Properties predicted by machine learning (not simulated directly)

* amorphous Y53Ta27Hf20 oxide: ML-r2SCAN with HSE06's shift (remark: a learned potential made the glass; this method failed a lab check) predicted Tauc optical gap 5.07 eV
* a-As₂₁Sb₂₁Te₅₈ (at.%): ML-r2SCAN with HSE06's shift (remark: a learned potential made the glass; this method failed a lab check) predicted Tauc optical gap 0.64 eV
* a-In₈As₂₃Se₆₉ (at.%): ML-r2SCAN with HSE06's shift (remark: a learned potential made the glass; this method failed a lab check) predicted Tauc optical gap 1.47 eV
* a-(TiO₂)₀.₈₁₇(Ga₂O₃)₀.₁₈₃: ML-r2SCAN with HSE06's shift (remark: a learned potential made the glass; this method failed a lab check) predicted Tauc optical gap 4.12 eV
* a-Si₀.₇₃Hf₀.₂₇O₁.₃₃₃N₀.₄₄₄: ML-r2SCAN with HSE06's shift (remark: a learned potential made the glass; this method failed a lab check) predicted Tauc optical gap 4.67 eV
* a-Ge₂₃Sb₁₇Se₆₀ (at.%): ML-r2SCAN with HSE06's shift (remark: a learned potential made the glass; this method failed a lab check) predicted Tauc optical gap 1.42 eV
* a-(SiO₂)₀.₆₃₅(B₂O₃)₀.₁₀₂(Li₂O)₀.₀₉₆(WO₃)₀.₁₆₈: ML-r2SCAN with HSE06's shift (remark: a learned potential made the glass; this method failed a lab check) predicted Tauc optical gap 4.83 eV
* amorphous Ti44Cu27Sr19Hf10 oxynitride with 44% N: ML-r2SCAN with HSE06's shift (remark: a learned potential made the glass; this method failed a lab check) predicted Tauc optical gap 3.06 eV
* a-Ti₀.₈₅Ca₀.₁₅O₁.₃₂₃N₀.₃₅₂: ML-r2SCAN with HSE06's shift (remark: a learned potential made the glass; this method failed a lab check) predicted Tauc optical gap 3.41 eV
* a-Ba₂₈Te₇₂ (at.%): ML-r2SCAN with HSE06's shift (remark: a learned potential made the glass; this method failed a lab check) predicted Tauc optical gap 1.37 eV
* a-SnO₂–In₂O₃–ZnO (72.1 mol% SnO₂, 9.3 mol% In₂O₃, 18.6 mol% ZnO): ML-r2SCAN with HSE06's shift (remark: a learned potential made the glass; this method failed a lab check) predicted Tauc optical gap 2.14 eV
* a-(HfO₂)₀.₅₉₂(Y₂O₃)₀.₂₄₆(Al₂O₃)₀.₁₆₂: ML-r2SCAN with HSE06's shift (remark: a learned potential made the glass; this method failed a lab check) predicted Tauc optical gap 5.63 eV
* a-(SiO₂)₀.₈₅₇(Al₂O₃)₀.₀₇₄(Sc₂O₃)₀.₀₆₉: ML-r2SCAN with HSE06's shift (remark: a learned potential made the glass; this method failed a lab check) predicted Tauc optical gap 6.37 eV
* amorphous Ga28Nb27In27Ge18 oxide: ML-r2SCAN with HSE06's shift (remark: a learned potential made the glass; this method failed a lab check) predicted Tauc optical gap 4.04 eV
* a-Ge₄₈As₁₆Sb₇Te₂₉ (at.%): ML-r2SCAN with HSE06's shift (remark: a learned potential made the glass; this method failed a lab check) predicted Tauc optical gap 0.34 eV
* amorphous As20Ga18Se62: ML-r2SCAN with HSE06's shift (remark: a learned potential made the glass; this method failed a lab check) predicted Tauc optical gap 1.54 eV
* a-Si₀.₅₈Hf₀.₂₆Al₀.₁₆O₁.₇₅₂N₀.₁₁₂: ML-r2SCAN with HSE06's shift (remark: a learned potential made the glass; this method failed a lab check) predicted Tauc optical gap 5.58 eV
* a-Ge₃₆Te₄₆Se₁₈ (at.%): ML-r2SCAN with HSE06's shift (remark: a learned potential made the glass; this method failed a lab check) predicted Tauc optical gap 0.62 eV
* amorphous Sb92In8 oxide: ML-r2SCAN with HSE06's shift (remark: a learned potential made the glass; this method failed a lab check) predicted Tauc optical gap 2.86 eV
* a-Hf₀.₆₂Al₀.₃₈O₀.₇₀₇N₀.₇₃₆: ML-r2SCAN with HSE06's shift (remark: a learned potential made the glass; this method failed a lab check) predicted Tauc optical gap 3.50 eV
* a-Ag₁₈Ge₁₉Si₃₀Sb₃₃ (at.%): ML-r2SCAN with HSE06's shift (remark: a learned potential made the glass; this method failed a lab check) predicted Tauc optical gap 0.29 eV
* a-(Bi₂O₃)₀.₇₄(In₂O₃)₀.₂₆: ML-r2SCAN with HSE06's shift (remark: a learned potential made the glass; this method failed a lab check) predicted Tauc optical gap 2.97 eV
* amorphous Si72Ir28 oxide: ML-r2SCAN with HSE06's shift (remark: a learned potential made the glass; this method failed a lab check) predicted Tauc optical gap 4.58 eV
* amorphous Ga62C38 oxide: ML-r2SCAN with HSE06's shift (remark: a learned potential made the glass; this method failed a lab check) predicted Tauc optical gap 4.57 eV